4H-SiC(0001̄) contacted by YGa₆ / ML-r²SCAN with HSE06 band edges (remark: this method failed a lab check) / E_c − E_F at the interface: 2.5 eV
Ga₂AsP(110) contacted by ScSb / ML-r²SCAN with HSE06 band edges (remark: this method failed a lab check) / E_c − E_F at the interface: 1.0 eV
La2Sn5 on c-BN(001) / ML-r²SCAN with HSE06 band edges (remark: this method failed a lab check) / E_c − E_F at the interface: 3.7 eV
AlGaN₂(101̄0) contacted by Mo₈P₅ / ML-r²SCAN with HSE06 band edges (remark: this method failed a lab check) / E_c − E_F at the interface: 1.7 eV